Approximate values: calculated results with some random noise added.

Next is a Re contact on BP(001) (remark: this method failed a lab check: a barrier's change between two contacts on one III–V crystal; this method failed a lab check: a barrier's change between two nitrides or other such compounds on Si or Ge), where approximate r2SCAN with HSE06 band edges puts the Φ<sub>Bp</sub> at about 0.63 eV.
Going by approximate r2SCAN with hybrid band edges, the hole injection barrier for a film of Ti<sub>0.9</sub>Al<sub>0.1</sub>O<sub>1.67</sub>N<sub>0.19</sub> on GaN (remark: a learned potential made the glass) should be about -0.3 eV.
Checked the approximate r2SCAN with hybrid band edges hole injection barrier for a film of Sc<sub>0.9</sub>Ti<sub>0.1</sub>O<sub>1.55</sub> on GaN (remark: a learned potential made the glass) and got 1.2 eV.
Evaluating the Φ<sub>Bp</sub> for TaPd3 on InGaP2(110) (remark: this method failed its lab check) with approximate r2SCAN with HSE06 band edges gives 0.63 eV.
